Surrogate-model predictions

## Pm-3m TaIr3(110) on Pm-3m LaZn(110)
surrogate r2SCAN+rVV10 results
separation work: 4.49 J m-2

## film of Mg (0001) on GaAs (111)A
surrogate r2SCAN+rVV10 results
remark: this method failed a lab check: work of separation
separation work: 1.09 J m-2